compound	symmetry	case	functional	remark	result
monoclinic Cu3VO4	Cm, monoclinic	(110) slab	ML-r2SCAN+U	-	ionization potential 5.40 eV
Mg dissolved in Ir at 550 K	-	-	ML-r2SCAN	-	segregation free energy at grain boundaries (ΔF_seg) -0.42 eV
cubic BaNbF7	Pa-3, cubic	-	ML-r2SCAN0	-	ε_s 9.5
orthorhombic Mg2Sc2Ga3Sb3O17	Cmmm, orthorhombic	300 K	ML-r2SCAN	-	κ_L (isotopically pure) 12.1 W m-1 K-1
monoclinic Zr3TaP4Pd4	Pm, monoclinic	-	ML-r2SCAN	without LO-TO splitting	highest Γ-point phonon frequency 371 1/cm
film of Sc3In on ZnO(000-1)	-	-	ML-r2SCAN with HSE06 band edges	this method failed a lab check	n-type Schottky barrier -0.16 eV
monoclinic BaAl18Co4Pd	C2, monoclinic	-	ML-HSE06	-	predicted band gap 0.00 eV
trigonal Mn2PdO6	P-31m, trigonal	300 K	ML-r2SCAN+U+rVV10	-	κ_L (isotopically pure) 104 W m-1 K-1